Surrogate-model predictions

With ML-estimated HSE06, we obtain for the Sr_Al substitutional defect with the Ca-on-Al substitution as its nearest neighbour in sapphire (Al2O3) (remark: shallow levels aren't counted) a -1/-2 level relative to the VBM of 1.93 eV.